Machine-learning estimates, not calculations

I41/amd Sn(110) on P212121 BaGeO3(001) was studied in ML-estimated r²SCAN+rVV10 (remark: this method failed a lab check: work of separation), where its separation work equals 0.48 J/m^2.